| Compound | Space group | Method | Imaginary part of the interband dielectric function at 0.5 eV |
|---|---|---|---|
| Nb1 P4 Pd4 Zr2 | Pm, monoclinic | ML-r²SCAN | 31.9 |
| In2Fe3Zn | R-3m | ML-r²SCAN | 61 |
| As2 Ca1 Pd2 | I4/mmm, tetragonal | ML-r²SCAN | 21.0 |
| La12Sn2GeN9 | P-6 | ML-r²SCAN | 14.7 |
| Ga4 In1 Ni1 | P2_1/m, monoclinic | ML-r²SCAN | 129 |
| Cu1 O2 Sr2 | P4/mmm, tetragonal | ML-r²SCAN | 2.01 |
| Al1 Pd10 Pt1 Sb1 V1 | P4mm, tetragonal | ML-r²SCAN | 91 |
| B1 Ho2 Pt8 | Pm, monoclinic | ML-r²SCAN | 72 |
| Ag1 As3 Sr1 | I4mm, tetragonal | ML-r²SCAN | 25.1 |
| Al1 Nb3 Ti1 Zn3 | I4/mmm, tetragonal | ML-r²SCAN | 70 |
| Au2 Ca3 Sn4 | C2/m, monoclinic | ML-r²SCAN | 34.8 |
| F1 Na6 S2 | C2/m, monoclinic | ML-r²SCAN | 1.63 |
| Ir2BiGe | P-6m2 | ML-r²SCAN | 24.5 |
| Pd2 Ta7 Te2 | P2/m, monoclinic | ML-r²SCAN | 65 |
| Cu3In2Zn8 | Cmmm | ML-r²SCAN | 114 |
| Al1 B2 Fe5 Y2 | P4/mbm, tetragonal | ML-r²SCAN | 59 |
| Co4 Ga3 La2 Sc1 | P-4m2, tetragonal | ML-r²SCAN | 60 |
| Ga1 Pb6 Y2 | C2/m, monoclinic | ML-r²SCAN | 121 |
| Y2Mg2AlGaIr6 | P-3 | ML-r²SCAN | 61 |
| Ge3 K2 Pt3 | Cmcm, orthorhombic | ML-r²SCAN | 29.5 |
| Al1 Hf5 S8 Se1 | P6_3/mmc, hexagonal | ML-r²SCAN | 17.6 |
| Mg8 Pd1 | P4/m, tetragonal | ML-r²SCAN | 93 |
| Ge1 Pt3 Sm1 | P4/nmm, tetragonal | ML-r²SCAN | 41.5 |
| Bi2 Sc1 Zr6 | I-4, tetragonal | ML-r²SCAN | 67 |